{"formula": "MgGe2O5", "sg": "P-1, triclinic", "case": "point defect Zn_Mg", "xc": "ML-HSE06", "remark": "further charges may be stable", "charge-state transition level (−/0) referenced to the VBM [eV]": 4.88}
{"formula": "Mo4Y2O15", "sg": "P2_1/c, monoclinic", "case": "point defect Mg_Y", "xc": "ML-r2SCAN with HSE06 band edges", "remark": "further charges may be stable", "charge-state transition level (−/0) referenced to the VBM [eV]": 1.40}
{"formula": "BeZnSn2As4", "sg": "I-4", "case": "Cr on Sn's site", "xc": "ML-HSE06", "remark": "further charges may be stable", "charge-state transition level (−/0) referenced to the VBM [eV]": 0.36}
{"formula": "Sr3AlSb3", "sg": "Cmce", "case": "Rh on Al's site", "xc": "ML-r2SCAN+rVV10 with HSE06 band edges", "remark": "further charges may be stable", "charge-state transition level (−/0) referenced to the VBM [eV]": 0.53}
{"formula": "GaAgSSe", "sg": "Cc, monoclinic", "case": "point defect Mg_Ga", "xc": "ML-HSE06", "remark": "further charges may be stable", "charge-state transition level (−/0) referenced to the VBM [eV]": 0.03}
{"formula": "Ag4P2S7", "sg": "C2/c, monoclinic", "case": "point defect N_S", "xc": "ML-r2SCAN with HSE06 band edges", "remark": "further charges may be stable", "charge-state transition level (−/0) referenced to the VBM [eV]": 0.39}
{"formula": "InAlP2", "sg": "P-4m2", "case": "P on Al's site", "xc": "ML-r2SCAN with HSE06 band edges", "remark": "further charges may be stable", "charge-state transition level (−/0) referenced to the VBM [eV]": 1.98}
{"formula": "PtTl2Br2Cl2", "sg": "Pmm2, orthorhombic", "case": "point defect O_Cl", "xc": "ML-HSE06", "remark": "further charges may be stable", "charge-state transition level (−/0) referenced to the VBM [eV]": 0.82}
{"formula": "HfY2CaSe6", "sg": "Cmcm, orthorhombic", "case": "point defect v_Se", "xc": "ML-r2SCAN+rVV10 with HSE06 band edges", "remark": "further charges may be stable", "charge-state transition level (−/0) referenced to the VBM [eV]": 2.07}
{"formula": "CdCuFrGeSe4", "sg": "P-1, triclinic", "case": "point defect v_Cu", "xc": "ML-r2SCAN+rVV10 with HSE06 band edges", "remark": "further charges may be stable", "charge-state transition level (−/0) referenced to the VBM [eV]": 0.24}
{"formula": "Al2GaP3", "sg": "Cc, monoclinic", "case": "point defect Pd_Ga", "xc": "ML-HSE06", "remark": "further charges may be stable", "charge-state transition level (−/0) referenced to the VBM [eV]": 0.94}
{"formula": "NiCuSbS3", "sg": "P2_12_12_1, orthorhombic", "case": "point defect Pt_Ni", "xc": "ML-HSE06", "remark": "further charges may be stable", "charge-state transition level (−/0) referenced to the VBM [eV]": 0.86}
{"formula": "ZnSe", "sg": "P3m1, trigonal", "case": "point defect Se_Zn", "xc": "ML-HSE06", "remark": "further charges may be stable", "charge-state transition level (−/0) referenced to the VBM [eV]": 1.82}
{"formula": "Y4AlGaN6", "sg": "Imm2", "case": "Y vacancy", "xc": "ML-r2SCAN with HSE06 band edges", "remark": "further charges may be stable", "charge-state transition level (−/0) referenced to the VBM [eV]": 0.72}
{"formula": "Ca2GeO4", "sg": "Imma", "case": "Li on Ca's site", "xc": "ML-DD-RSH-CAM", "remark": "further charges may be stable", "charge-state transition level (−/0) referenced to the VBM [eV]": 2.46}
{"formula": "CuAlGeS4", "sg": "I-4", "case": "Ni on Cu's site", "xc": "ML-HSE06", "remark": "further charges may be stable", "charge-state transition level (−/0) referenced to the VBM [eV]": 2.63}
{"formula": "Ca5GeP2", "sg": "Pnma, orthorhombic", "case": "point defect Al_Ge", "xc": "ML-HSE06", "remark": "further charges may be stable", "charge-state transition level (−/0) referenced to the VBM [eV]": 0.47}
{"formula": "InMg2AgTe4", "sg": "I-42m, tetragonal", "case": "point defect v_Te", "xc": "ML-DD-RSH-CAM", "remark": "further charges may be stable", "charge-state transition level (−/0) referenced to the VBM [eV]": 2.24}
{"formula": "Fe(BrO3)2", "sg": "P21/c", "case": "Fe vacancy", "xc": "ML-HSE06", "remark": "further charges may be stable", "charge-state transition level (−/0) referenced to the VBM [eV]": 1.22}
{"formula": "BaSi7N10", "sg": "P1, triclinic", "case": "point defect v_N", "xc": "ML-r2SCAN with HSE06 band edges", "remark": "further charges may be stable", "charge-state transition level (−/0) referenced to the VBM [eV]": 3.70}
{"formula": "PdSe2O5", "sg": "C2/c, monoclinic", "case": "point defect N_O", "xc": "ML-r2SCAN+rVV10 with HSE06 band edges", "remark": "further charges may be stable", "charge-state transition level (−/0) referenced to the VBM [eV]": 1.58}
{"formula": "Y2O2S", "sg": "P-3m1, trigonal", "case": "point defect Cl_S", "xc": "ML-HSE06", "remark": "further charges may be stable", "charge-state transition level (−/0) referenced to the VBM [eV]": 4.13}
{"formula": "AuAgF4", "sg": "I4/mcm, tetragonal", "case": "point defect S_F", "xc": "ML-HSE06", "remark": "further charges may be stable", "charge-state transition level (−/0) referenced to the VBM [eV]": 1.82}
{"formula": "K2SnCl6", "sg": "P-3m1", "case": "interstitial Sn", "xc": "ML-HSE06", "remark": "further charges may be stable", "charge-state transition level (−/0) referenced to the VBM [eV]": 3.63}
{"formula": "Zn3O2Se", "sg": "Cc, monoclinic", "case": "point defect Li_Zn", "xc": "ML-r2SCAN+rVV10 with HSE06 band edges", "remark": "further charges may be stable", "charge-state transition level (−/0) referenced to the VBM [eV]": 0.28}
{"formula": "LiBO2", "sg": "I-42d, tetragonal", "case": "point defect Gd_Li", "xc": "ML-HSE06", "remark": "further charges may be stable; 4f levels left out", "charge-state transition level (−/0) referenced to the VBM [eV]": 7.74}
{"formula": "VNaO2F2", "sg": "P2_1, monoclinic", "case": "point defect Mo_V", "xc": "ML-HSE06", "remark": "further charges may be stable", "charge-state transition level (−/0) referenced to the VBM [eV]": 3.90}
{"formula": "Ga5Lu3O12 garnet", "case": "point defect Mg_Lu", "xc": "ML-r2SCAN with HSE06 band edges", "remark": "further charges may be stable", "charge-state transition level (−/0) referenced to the VBM [eV]": 1.26}
{"formula": "SiC", "sg": "P3m1, trigonal", "case": "point defect Zn_C", "xc": "ML-r2SCAN with HSE06 band edges", "remark": "further charges may be stable", "charge-state transition level (−/0) referenced to the VBM [eV]": 2.06}
{"formula": "SnZn2O4", "sg": "Cmmm, orthorhombic", "case": "point defect As_Sn", "xc": "ML-r2SCAN with HSE06 band edges", "remark": "further charges may be stable", "charge-state transition level (−/0) referenced to the VBM [eV]": 2.69}
{"formula": "AgCd3PS6", "sg": "Cc", "case": "S vacancy", "xc": "ML-r2SCAN with HSE06 band edges", "remark": "further charges may be stable", "charge-state transition level (−/0) referenced to the VBM [eV]": 2.20}
{"formula": "Sn2Au3Ge3P6", "sg": "I-43m, cubic", "case": "point defect v_Au", "xc": "ML-DD-RSH-CAM", "remark": "further charges may be stable", "charge-state transition level (−/0) referenced to the VBM [eV]": 0.01}